At the ML-PBEsol level, the v_N (q = 0) defect in BaZrN2 in I41/amd, tetragonal (in the nitrogen-rich limit) shows a formation energy of 2.5 eV.
At the ML-r²SCAN level, the v_Y (q = 0) defect in YZrAs2 in P63/mmc, hexagonal (in the yttrium-rich limit) shows a formation energy of 3.7 eV.
According to ML-r²SCAN, a neutral Rh vacancy in TcRhAl2 in Fm-3m (Rh-rich) has a formation energy of 2.7 eV.
According to ML-r²SCAN, the v_Ir (q = 0) defect in Ir13Ga12Ni16 in Pm-3m, cubic (in the iridium-rich limit) has a formation energy of -0.1 eV.
At the ML-r²SCAN level, the v_Nd (q = 0) defect in NdAg2Al3 in P6/mmm, hexagonal (in the neodymium-rich limit) shows a formation energy of 3.6 eV.
According to ML-r2SCAN+rVV10, the v_Y (q = 0) defect in YMgSb2 in P4/nmm, tetragonal (in the yttrium-rich limit) has a formation energy of 3.4 eV.
At the ML-r²SCAN level, the v_O (q = 0) defect in Ti2SiO6 in P42/mnm, tetragonal (in the oxygen-rich limit) shows a formation energy of 5.0 eV.
According to ML-r²SCAN, a neutral Ga vacancy in SrCaIrGa in R3m (Ga-rich) has a formation energy of 1.9 eV.
According to ML-r²SCAN, the v_Pt (q = 0) defect in KP3Pt2 in Pmm2, orthorhombic (in the platinum-rich limit) has a formation energy of 2.3 eV.
At the ML-r²SCAN level, the v_Si (q = 0) defect in Si3Cu in Pm-3m, cubic (in the silicon-rich limit) shows a formation energy of 0.3 eV.
According to ML-r2SCAN+rVV10, the v_Ag (q = 0) defect in KAg3TeSe in P-1, triclinic (in the silver-rich limit) has a formation energy of 0.3 eV.
According to ML-r²SCAN, the v_Rh (q = 0) defect in Ta15Co3SnRh in Pm-3, cubic (in the rhodium-rich limit) has a formation energy of 4.5 eV.
At the ML-r2SCAN+rVV10 level, a neutral Te vacancy in Sr4Sb2Te in I-42d (Te-rich) shows a formation energy of 4.6 eV.
At the ML-r²SCAN level, the v_Sr (q = 0) defect in SrCoAs2 in Cmcm, orthorhombic (in the strontium-rich limit) shows a formation energy of 3.9 eV.
At the ML-r2SCAN+rVV10 level, the v_Rb (q = 0) defect in Rb2O in Fm-3m, cubic (in the rubidium-rich limit) shows a formation energy of 1.6 eV.
At the ML-r2SCAN+rVV10 level, a neutral Te vacancy in Rb2CdSn2Te3Se in C2221 (Te-rich) shows a formation energy of 2.0 eV.
At the ML-r2SCAN+U level, a neutral O vacancy in ZnMo2O4 in Fd-3m (O-rich) shows a formation energy of 5.0 eV.
At the ML-r²SCAN level, the v_Pt (q = 0) defect in Hf3TaPt5 in P4/mmm, tetragonal (in the platinum-rich limit) shows a formation energy of 2.5 eV.
At the ML-r²SCAN level, a neutral Ru vacancy in Na2GeBRu2Pt in P-1 (Ru-rich) shows a formation energy of 1.7 eV.
According to ML-r²SCAN, the v_Ta (q = 0) defect in Ca2TaN3 in C2/c, monoclinic (in the tantalum-rich limit) has a formation energy of 9.0 eV.
According to ML-r²SCAN, a neutral Cu vacancy in Cu2MgGeO4 in Pmn21 (Cu-rich) has a formation energy of -0.1 eV.
At the ML-r²SCAN level, a neutral Zn vacancy in Ba2Zn5F14 in C2/c (Zn-rich) shows a formation energy of 7.9 eV.
According to ML-r2SCAN+rVV10, a neutral Ca vacancy in Cs2CaBr3Cl in Immm (Ca-rich) has a formation energy of 10.0 eV.
At the ML-r2SCAN+U level, the v_Ag (q = 0) defect in AcAgCr2O8 in P-3m1, trigonal (in the silver-rich limit) shows a formation energy of 1.9 eV.
According to ML-r²SCAN, the v_Al (q = 0) defect in Sr2Al5ZnSi4Pd2 in P-4m2, tetragonal (in the aluminum-rich limit) has a formation energy of 0.7 eV.
At the ML-r²SCAN level, the v_Zn (q = 0) defect in Zn3MoO6 in Pna21, orthorhombic (in the zinc-rich limit) shows a formation energy of 5.4 eV.
According to ML-r²SCAN, the v_O (q = 0) defect in K2O2 in Cmce, orthorhombic (in the oxygen-rich limit) has a formation energy of 1.4 eV.
At the ML-r²SCAN level, the v_O (q = 0) defect in Y4In4O11 in P1, triclinic (in the oxygen-rich limit) shows a formation energy of 3.6 eV.
According to ML-r²SCAN, the v_In (q = 0) defect in AlInCuSe4 in P4/nbm, tetragonal (in the indium-rich limit) has a formation energy of 3.5 eV.
According to ML-r²SCAN, the v_Te (q = 0) defect in KCuHgSiTe4 in P31, trigonal (in the tellurium-rich limit) has a formation energy of 1.5 eV.
At the ML-r²SCAN level, a neutral O vacancy in Cu3V2O8 in P-1 (O-rich) shows a formation energy of 2.7 eV.
At the ML-r²SCAN level, the v_N (q = 0) defect in Lu2LaN3 in Immm, orthorhombic (in the nitrogen-rich limit) shows a formation energy of 2.5 eV.